Estimates for ideal, clean interfaces

{"compound": "Aem2 Ta3S2(010) on P63/mmc NiAs(10-11)", "method": "ML-estimated r2SCAN+rVV10", "work of separation [J/m2]": 0.91}
{"compound": "tetragonal SnO(001) with a hcp Er(10-10) overlayer", "method": "ML-estimated r2SCAN+rVV10", "remark": "this method failed a lab check: work of separation", "work of separation [J/m2]": 1.48}
{"compound": "rhombohedral RbTmS2(10-14) with a monoclinic LaNbO4(010) overlayer", "method": "ML-estimated r2SCAN+rVV10", "work of separation [J/m2]": 0.63}
{"compound": "Fd-3m YRh2(100) on P21/c TaON(100)", "method": "ML-estimated r2SCAN+rVV10", "remark": "this method failed a lab check: work of separation", "work of separation [J/m2]": 2.25}